Machine-learning estimates, not calculations

Interstitial Cu next to interstitial Cu in alpha-Al2O3 in R-3c was studied in ML-HSE06 (remark: shallow levels aren't counted), where its trap level E$_{t}$ − E$_{v}$ (+5/+4) equals 0.22 eV.

Si hopping between interstitial positions in gallium(III) phosphide in F$\bar{4}$3m, No. 216 (zinc-blende, 2- charge state) was studied in ML-estimated HSE06, where its migration barrier equals 1.03 eV.

Within estimated HSE06, an O substitutional on C neighboring a Cl substitutional on C in 4H-silicon carbide is found to have a binding energy (positive means attraction) for neutral pair from neutral constituents of 1.25 eV.

Fe hopping between interstitial positions in hafnium dioxide in P2$_{1}$/c, No. 14 (monoclinic, neutral charge state) was studied in ML-r2SCAN, where its migration barrier equals 2.28 eV.

A Mn interstitial neighboring a Se substitutional on N in sinoite (disilicon dinitride oxide) was studied in ML-HSE06 (remark: shallow levels aren't counted), where its trap level E$_{t}$ − E$_{v}$ (+3/+2) equals 1.13 eV.

Within estimated HSE06, a Ni interstitial neighboring a Ca interstitial in calcium fluoride in Fm$\bar{3}$m, No. 225 (remark: shallow levels aren't counted) is found to have a trap level E$_{t}$ − E$_{v}$ (+3/+2) of 4.17 eV.

A Fe interstitial neighboring a Mn substitutional on Ga in hexagonal gallium(III) nitride was studied in ML-estimated HSE06, where its binding energy (positive means attraction) for (Mn$_\text{Ga}$–Fe$_\text{i}$)[+2] from Mn$_\text{Ga}$[+1] + Fe$_\text{i}$[+1] equals 0.92 eV.

A missing Ga atom neighboring a Lu substitutional on In in IGZO in P2/m, No. 10 (an ordered alloy) was studied in ML-predicted HSE06 (remark: shallow levels aren't counted), where its trap level E$_{t}$ − E$_{v}$ (+1/0) equals 0.66 eV.